# Output of a DFT surrogate (not simulated directly)

At the ML-DFT-r2SCAN level, the Ru2B3/CdS (0001) metal-semiconductor junction shows an interfacial energy per unit area (γ_int) of 1.1 J/m².

According to ML-DFT-r2SCAN, KAsTe (R-3m) has an estimated VBM–CBM gap of 0.8 eV.

At the ML-DFT-r2SCAN level, BaLa2Zn (Cmcm) shows a shear modulus G of 10 GPa.

At the ML-DFT-r2SCAN level, C2H6Cd (P21/c) shows an average linear thermal expansion coefficient at room temperature of 26 ppm/°C.

According to ML-DFT-r2SCAN, the (010) HfIrSn2 surface (Cmcm) has an electron work function of 4.4 eV.

At the ML-r2SCAN+U and HSE06 level, CsAcTiInW2O10 (C2) shows a static relative permittivity of 25.

At the ML-r2SCAN+rVV10 with HSE06 band edges level, a film of BaHI (001) on CuGaS2 (101) shows a hole barrier from BaHI into CuGaS2 of -0.6 eV.

According to ML-r2SCAN, quasi-harmonic to first order, Mg3Cu3Al2 (P4/mmm) has a r2SCAN-calculated average linear thermal expansivity at room temperature of 19 ppm/°C.

At the ML-DFT-HSE06 level, the (101) LaYSiS5 surface (C2/c) (from the bulk band edges) shows an ionization energy of 6.7 eV.

According to ML-r2SCAN+rVV10 with HSE06 band edges, a film of Bi (0001) on Ti-terminated CaTiO3 (010) (orthorhombic perovskite structure) has a φBn of 0.8 eV.

At the ML-DFT-r2SCAN level, CrSi on Si(111), with segregated F shows an interfacial energy per unit area (γ_int) of 0.2 J/m².

At the ML-r2SCAN+rVV10 level, amorphous strontium tantalum aluminum oxynitride (Ta/(Sr+Ta+Al) = 0.25, Al/(Sr+Ta+Al) = 0.2, N/(N+O) = 0.32) (remark: a learned potential made the glass) shows a dens. of 5.4 g/cm³.